Predictions of a model fitted to DFT for known or invented materials:

Q: What does ML-r2SCAN+U give for nickel molybdate(011) (Cmcm) (from the bulk band edges)?
A: The E_vac − E_VBM is 8.28 eV.